A fitted model's guesses for real and hypothetical materials (not first-principles results).

| Formula | Space group | Case | Method | Result |
|---|---|---|---|---|
| Mg0.86Ta0.14O1.21 glass | - | - | an ML model of a learned potential | ρ 4.22 g/cm^3 |
| ScMgKTe3 | Cmcm, orthorhombic | - | ML-r2SCAN+rVV10 | rigidity modulus 14.2 GPa |
| TiSi (titanium monosilicide) | P213, cubic | (100) surface | ML-r2SCAN meta-GGA | E_vac − E_F 4.17 eV |
| TaCoBa2O6 | I4/mmm, tetragonal | - | ML-HSE06 hybrid DFT | estimated bandgap energy 2.76 eV |